According to an ML model of a learned potential, amorphous Si0.44Mg0.4Al0.16O1.52 has a density (d) of 2.61 g/cm^3.
According to ML-hybrid DFT (HSE06), arsenic on the sulfur site in monoclinic RbBS3 (space group P21/c) (remark: further charges may be stable) has a charge-state transition level (0/1−) referenced to the VBM of 1.34 eV.
According to ML-r2SCAN+rVV10, amorphous Sr9Se55Te36 (remark: a learned potential made the glass) has a formation energy per atom (E_form) of -0.12 eV atom⁻¹.
At the ML-r2SCAN+rVV10 with HSE06 band edges level, Pm-3n Mo3Ge(110) on F-43m GaAs(110) (remark: this method failed a lab check) shows a Schottky barrier Φn of 0.74 eV.
According to ML-r2SCAN+rVV10, the (013) facet of orthorhombic Ag2BeCl4 (space group Pnma) has a surface energy σ of 0.27 J m⁻².
At the ML-DFT (r2SCAN) level, the (111) facet of cubic Sr2CaH6 (space group Fm-3m) shows an ionization potential (IP) of 4.42 eV.
At the ML-DFT (r2SCAN) level, the (001) facet of monoclinic HgZn2PtO4 (space group P2/m) shows an ionization potential (IP) of 5.10 eV.
According to ML-r2SCAN+rVV10, a film of Ru (0001) on rock salt-structured SrO (110) (remark: this method failed a lab check) has a work of separation W_sep of 1.42 J m⁻².